Machine-learning estimates, not calculations

- Pnnm CuSe2(101) on F-43m BeTe(100): ML-predicted r2SCAN+rVV10 (remark: this method failed a lab check: work of separation) W_sep 0.65 J/m^2
- delafossite PtCoO2(11-20)/orthorhombic PtSi(101) interface: ML-predicted r2SCAN+rVV10 W_sep 2.33 J/m^2
- Al(111) on YTaO4(−111) (M′-fergusonite structure): ML-predicted r2SCAN+rVV10 (remark: this method failed a lab check: a work of adhesion's change between two substrates) W_sep 0.9 J/m^2
- Al-terminated Ti2AlN(0001) covered by Cr(110): ML-predicted r2SCAN+rVV10 (remark: this method has passed no lab check, and failed one on pairs that react) W_sep 3.74 J/m^2
- MAX-phase V2GaC(0001)/hexagonal Ti5Si3(0001) interface: ML-predicted r2SCAN+rVV10 W_sep 4.93 J/m^2
- TaN(10-11) [P-6m2]/α-SrTa2O6(100) interface: ML-predicted r2SCAN+rVV10 (remark: this method failed a lab check: work of separation) W_sep 2.41 J/m^2
- cubic YIr2(111)/hexagonal Nb2GaC(0001) interface: ML-predicted r2SCAN+rVV10 W_sep 4.35 J/m^2
- L12 NbRh3(111)/cubic Si(100) interface: ML-predicted r2SCAN+rVV10 (remark: this method failed a lab check: work of separation) W_sep 3.74 J/m^2
- Cmcm YSi(111) on P63/mmc Sr(10-10): ML-predicted r2SCAN+rVV10 W_sep 1.18 J/m^2
- tetragonal Hf2Si(211)/L12 ThRh3(100) interface: ML-predicted r2SCAN+rVV10 W_sep 5.57 J/m^2
- rhombohedral MgPdF6(01-12)/rhombohedral ZnSnF6(01-12) interface: ML-predicted r2SCAN+rVV10 W_sep 1.09 J/m^2
- Heusler Co2MnSn(100)/cubic ZnAl2O4(110) interface: ML-predicted r2SCAN+rVV10 (remark: this method failed a lab check: work of separation) W_sep 1.86 J/m^2